{"formula": "WB on GaN(000-1)", "xc": "ML-r2SCAN", "γ_int [J m⁻²]": 2.1}
{"formula": "Li2BaSiO4", "sg": "P1", "xc": "ML-r2SCAN", "K0 [GPa]": 79}
{"formula": "lutetium indium tungsten nitride (LuIn2W2N7)", "sg": "P21/m", "case": "Ta_W", "xc": "ML-r²SCAN with HSE06 band edges", "remark": "further charges may be stable", "acceptor ionization energy (0/-1) [eV]": 0.5}
{"formula": "Li2Cr2TeW3O12", "sg": "P-1", "xc": "ML-r²SCAN+U", "me* [m_e]": 5}
{"formula": "amorphous As22Ga14S25Te39", "xc": "ML-HSE06", "remark": "a learned potential made the glass", "estimated Eg excluding tail states [eV]": 1.6}
{"formula": "Li2GeCeO6", "sg": "C2/m", "xc": "ML-r2SCAN", "hole effective mass mh* [m_e]": 3.1}
{"formula": "Ca3FeScSi3O12", "sg": "Ia-3", "case": "(111) face", "xc": "an ML model of the study of adsorption in HSE06 (starting from r²SCAN's structures)", "oxygen adsorption energy calculated with the HSE06 hybrid functional [eV]": 2.4}
{"formula": "Fe3Al2Si3(001) with a Ti5Al2C3(0001) overlayer", "xc": "ML-r²SCAN+rVV10", "remark": "this method failed a lab check", "work of separation W_sep [J m⁻²]": 4.5}
{"formula": "Li6Ni3Ge5Se2S14", "sg": "Cc", "xc": "ML-r2SCAN", "me* [m_e]": 6}
{"formula": "SrCaSn(100)/AlGaN2(010) [wurtzite (10-10)]", "xc": "ML-r²SCAN+rVV10 with HSE06 band edges", "ΔEv (SrCaSn relative to AlGaN2) [eV]": 2.4}
{"formula": "intermetallic MnFe2Ir", "sg": "P4/mmm", "case": "(001) face", "xc": "ML-r2SCAN", "surface energy [J m⁻²]": 2.5}
{"formula": "Fm-3m Au(111) on P63mc GaN(10-10)", "xc": "ML-r²SCAN+rVV10 with HSE06 band edges", "remark": "this method failed a lab check", "n-type SBH [eV]": 1.5}
{"formula": "a-(Nb2O5)0.55(WO3)0.45", "xc": "ML-r²SCAN with HSE06's shift", "remark": "a learned potential made the glass; this method failed a lab check", "estimated Tauc-plot optical bandgap [eV]": 4.0}
{"formula": "I41/amd Sn(110) on P31c Si3N4(10-10)", "xc": "ML-r²SCAN+rVV10", "remark": "this method failed a lab check", "work of separation W_sep [J m⁻²]": 1.7}
{"formula": "MgMn6Co3Te2", "sg": "Cmcm", "case": "(130) surface", "xc": "ML-r2SCAN", "surface energy [J m⁻²]": 0.9}
{"formula": "Mo5Si3", "sg": "P63/mcm", "case": "(0001) surface", "xc": "ML-RPBE", "RPBE-calculated carbon adsorption energy ΔE_C* [eV]": 1.6}